Formula  Symmetry  Case  Method  Remark  Result
Ga1 Pt4 Sb1  P4/mmm, No. 123  -  ML-r²SCAN  -  plasma frequency 6.69 eV
P63mc AlN(10-10) on P-4m2 Si3Ge(112) [diamond structure (110)]  -  -  ML-r2SCAN+rVV10 with HSE06 band edges  -  valence offset (film less substrate) -2.88 eV
CoSi<sub>2</sub>(110)/1L MoSe<sub>2</sub> junction  -  -  ML-r2SCAN+rVV10  -  unrelaxed work of separation 0.66 J/m²
Al3 Mn1 Ta2  P6<sub>3</sub>/mmc, No. 194  -  ML-r²SCAN  -  estimated band gap 0.00 eV
iridium  Fm-3m, No. 225  dilute solid solution of platinum  ML-r²SCAN  -  heat of solution from its element 0.26 eV
Au2 In1 Tm1(110) slab  Fm-3m, No. 225  -  ML-r²SCAN  -  surface energy 1.06 J/m2
amorphous As57Si10Ge4Te14Se15  -  -  ML-HSE  a learned potential made the glass  estimated gap without tail states 1.70 eV
La1 Te2 Tl1  Fm-3m, No. 225  -  ML-r2SCAN+rVV10  -  hole mass 0.251 m_e
Ba7SrSi8O24  P-1  -  ML-r²SCAN  -  mean linear thermal expansion at 300 K 9.9 ppm/K
germanium(II) telluride  P-6m2, No. 187  interstitial Te (Te<sub>i</sub>) diffusion, path: the easiest  ML-r2SCAN on a learned potential's paths  -  migration barrier 0.11 eV
InSiS3  P-31m  (0001) surface, from the bulk band edges  ML-HSE  -  ionization energy 6.72 eV
Au(110)/1L Bi<sub>2</sub>Te<sub>3</sub> junction  -  -  ML-r2SCAN+rVV10  -  unrelaxed work of separation 0.90 J/m²
Bi8 Ga8 O23  P1, No. 1  -  ML-r2SCAN+rVV10  -  bulk modulus 84 GPa
K<sub>0.5</sub>Ag<sub>0.5</sub>TaO<sub>3</sub>/LaGa<sub>0.25</sub>Sc<sub>0.75</sub>O<sub>3</sub> interface on a (001) Ba<sub>0.5</sub>Pb<sub>0.5</sub>TiO<sub>3</sub> substrate  -  -  an ML model of a dielectric-dependent hybrid with spin–orbit coupling  this method failed a lab check  electron barrier from the first layer into the second 2.73 eV
AlAs0.4375Sb0.5625/InP on GaAs(001)  -  -  ML-HSE06 with spin–orbit coupling  this method failed a lab check  hole barrier from the first layer into the second 0.62 eV
La4 Pd9 Si12 Ti3 Y2  Pmmm, No. 47  -  ML-r²SCAN  -  shear modulus 65 GPa
amorphous Sc0.8Si0.2O1.6 on GaN  -  -  ML-r2SCAN with hybrid band edges  a learned potential made the glass; this method failed a lab check  electron barrier 2.30 eV
As3 Ga3 Ti10  P-62m, No. 189  -  ML-r²SCAN  -  bulk modulus 137 GPa
Li14GaNiPd35  C2/c  -  ML-HSE  -  estimated band gap 0.00 eV
Al<sub>0.3125</sub>Ga<sub>0.6875</sub>Sb/Zn<sub>0.3125</sub>Mg<sub>0.6875</sub>Te interface on a (001) InP<sub>0.75</sub>Sb<sub>0.25</sub> substrate  -  -  ML-HSE06 with spin–orbit coupling  this method failed a lab check  electron barrier from the first layer into the second 0.37 eV
Hf2 Ir1 Sn1  P-4m2, No. 115  -  ML-r²SCAN  -  estimated band gap 0.00 eV
La2 Nb1 O6 V1  P2<sub>1</sub>/c, No. 14  -  ML-r²SCAN  -  shear modulus 67 GPa
EuThSi2O7  C2  Eu vacancy  ML-HSE  further charges may be stable  transition level above valence band (0/-1) 1.03 eV
glassy Se<sub>0.43</sub>S<sub>0.27</sub>La<sub>0.16</sub>Ge<sub>0.14</sub>  -  -  ML-r2SCAN with HSE06's shift  a learned potential made the glass; this method failed a lab check  estimated Tauc gap 2.14 eV
Cl1 H2 Lu1 O2  Pnma, No. 62  -  ML-r2SCAN and r2SCAN+rVV10  -  static permittivity 9.6
Cd3Hf2S7  Pnma  -  ML-r2SCAN+rVV10  -  shear modulus 24.8 GPa
Fm-3m Au(100) on Fddd RuAl2(001)  -  -  ML-r2SCAN+rVV10 with HSE06 band edges  this method failed a lab check  electron barrier 0.82 eV
trigonal SiO<sub>2</sub>(01-11) covered by cubic LiBr(100)  -  -  ML-r2SCAN+rVV10 with HSE06 band edges  -  valence offset (film less substrate) 2.26 eV
glassy Zn<sub>0.62</sub>W<sub>0.22</sub>Al<sub>0.09</sub>Ga<sub>0.07</sub>O<sub>1.52</sub>  -  -  ML-r2SCAN+rVV10  a learned potential made the glass  density 5.75 g/cm³
Li1 Sn1  Cmcm, No. 63  -  ML-r²SCAN  -  plasma frequency 6.26 eV
Cl1 Mn3 O14 P4 Rb1 Tl2  C2/c, No. 15  -  ML-r2SCAN+U  -  mean electron mass 0.94 m_e
a-SiO<sub>2</sub>/(C,Ca)O<sub>x</sub>/a-HfO<sub>2</sub> (C:Ca = 50:50 in the interlayer)  -  -  ML-r²SCAN  a learned potential made the glass; this method failed a lab check; the HfO2 is largely crystalline  threshold shift -0.766 V